{"formula": "Sr0.8Si0.2O1.2 on monolayer WS2", "xc": "ML-r2SCAN with hybrid band edges", "remark": "a learned potential made the glass; this method failed a lab check", "electron barrier height [eV]": 3.17}
{"formula": "Dy0.5Mg0.5O0.91N0.23 on monolayer WSe2", "xc": "ML-r2SCAN with hybrid band edges", "remark": "a learned potential made the glass; this method failed a lab check; 4f levels left out", "electron barrier height [eV]": 2.23}
{"formula": "amorphous Sc0.8Zr0.2O1.6 on monolayer MoSe2", "xc": "ML-r2SCAN with hybrid band edges", "remark": "a learned potential made the glass; this method failed a lab check", "electron barrier height [eV]": 2.21}
{"formula": "amorphous Ga0.7Al0.3O0.91N0.39 on Ga2AsSb", "xc": "ML-r2SCAN with hybrid band edges", "remark": "a learned potential made the glass; this method failed a lab check", "electron barrier height [eV]": 0.67}